Predictions of a model fitted to DFT for possibly hypothetical materials (not simulated directly)

ML-r2SCAN+rVV10 gives Tm4Sc3P3S6 (space group P31m) a Young's modulus (Y) of 112 GPa.

ML-r2SCAN gives Ac12Zr5Bi (space group Immm) a cohesive energy of 4.1 eV/atom.